Estimated by a model fitted to DFT

| Crystal | Functional | Remark | Interface separation energy [J/m^2] |
|---|---|---|---|
| Pm-3m ThRh3(110) on Fm-3m Co2MnGa(110) | ML-predicted r2SCAN+rVV10 | - | 4.5 |
| Fd-3m LiGa(100) on P42/mnm CoGa3(001) | ML-predicted r2SCAN+rVV10 | - | 2.4 |
| hexagonal Hf5Si3(0001) on a trigonal lanthanum oxide (0001) substrate | ML-predicted r2SCAN+rVV10 | this method failed a lab check: work of separation | 1.9 |
| monoclinic Pt6Si5(001) on a cubic barium fluoride (110) substrate | ML-predicted r2SCAN+rVV10 | this method failed a lab check: work of separation | 0.8 |
| Pmmn Cu3Sn(100) on Fd-3m YPt2(111) | ML-predicted r2SCAN+rVV10 | - | 2.8 |
| tetragonal strontium tungstate (001) on an orthorhombic molybdenum trioxide (100) substrate | ML-predicted r2SCAN+rVV10 | - | 0.5 |
| B32 LiGa(111) on a MgCu2-type YNi2(111) substrate | ML-predicted r2SCAN+rVV10 | - | 2.3 |
| P63/mmc Mo2GaC(0001) on P63/mcm Zr5Si3(10-10) | ML-predicted r2SCAN+rVV10 | - | 5 |